Estimates from a network trained on simulations for known or invented materials (not simulated directly)

ML-r2SCAN run on LiSc(CN2)2 (#11) finished: electron effective mass = 1.7 electron masses
ML-r2SCAN+rVV10 run on AgBCl4 (P-42c) finished: electron effective mass = 0.5 electron masses
ML-r2SCAN run on Hf2Rh2BiP (Pm) finished: electron effective mass = 0.4 electron masses
ML-r2SCAN+rVV10 run on C21H17ClFP3O2 (#1) finished: electron effective mass = 7 electron masses
ML-r2SCAN+rVV10 run on Ca2Be(SO4)F4 (Amm2) finished: electron effective mass = 0.6 electron masses
ML-r2SCAN run on Sb3O6N (#8) finished: electron effective mass = 0.9 electron masses
ML-r2SCAN+rVV10 run on CsK2Na2Cl5 (Immm) finished: electron effective mass = 0.5 electron masses
ML-r2SCAN run on SrMg3SnP4 (Cm) finished: electron effective mass = 0.24 electron masses
ML-r2SCAN+rVV10 run on AlPS3 (C2/m) finished: electron effective mass = 0.5 electron masses
ML-r2SCAN run on CuAuGa2Se4 (#82) finished: electron effective mass = 0.06 electron masses
ML-r2SCAN run on LiAgSe (#63) finished: electron effective mass = 0.25 electron masses
ML-r2SCAN+rVV10 run on C14H8Ag2N8 (#2) finished: electron effective mass = 4 electron masses
ML-r2SCAN run on PbZn(BO3)2 (#14) finished: electron effective mass = 0.6 electron masses
ML-r2SCAN+U run on Sr9Ca6Mn3Ge6O31 (#121) finished: electron effective mass = 2.6 electron masses
ML-r2SCAN+rVV10 run on BaSrF4 (#129) finished: electron effective mass = 0.6 electron masses
ML-r2SCAN+U+rVV10 run on WIBr2Cl (#1) finished: electron effective mass = 3 electron masses